Surrogate-model predictions

Formula, Method, Remark, Ideal work of separation (W_sep) [J/m²]
ThSe(100)/TiO2(100) (P42/mnm) interface, ML-r2SCAN+rVV10, this method failed a lab check: work of separation, 1.66
Fe4N(100)/SrPd2(110) interface, ML-r2SCAN+rVV10, -, 3.09
Sr3SiO(010)/Cs2ZrCl6(100) interface, ML-r2SCAN+rVV10, -, 0.59
Ti6O(0001)/CuPN2(100) interface, ML-r2SCAN+rVV10, this method failed a lab check: work of separation, 4.19
ZnSe(111)A/AlP(111)A interface, ML-r2SCAN+rVV10, -, 1.03
F-43m NbRuSb(110) on Fm-3m KCl(100), ML-r2SCAN+rVV10, -, 0.52
Pnma Pd3B(010) on P42/n Ag4SiO4(111), ML-r2SCAN+rVV10, this method failed a lab check: work of separation, 1.61
InSb(110)/OsSi(110) interface, ML-r2SCAN+rVV10, -, 1.96